Estimates, from a fitted model

compound | ML-estimated band gap [eV]
CsHoS4Sn is 2.65
Sr3Yb4O9 is 4.39
SbSF is 2.44
As0.8P0.2 is 0.36
Cu2NiGeTe4 is 0.58
AlOF0.54Br0.46 is 6.58
Co2BiN3 is 0.58
Rb2Gd2Sb2Se9 is 1.37
CeCo4P12 is 0.18
Sm6PtS11 is 1.62
CdHgSiSe4 is 1.99
CsBiTe2 is 0.54
BSeF7 is 6.01
Na3BaMnN3 is 0.90
Cu2K2MoS4 is 1.82
Fe0.9Pt0.1Se is 0.60